# Approximate values from a learned model for known or invented materials

## P6/mmm YSi2 (11-20) on a P6_3mc ZnS (0001)A [4H polytype] substrate
ML-r²SCAN+rVV10 results
remark: this method failed a lab check
work of separation: 1.04 J/m²

## Sr3Se2S (space group Cm)
ML-r²SCAN+rVV10 results
mean lattice thermal conductivity with one isotope of each element at 300 K by the Boltzmann equation in r2SCAN: 5.6 W/(m K)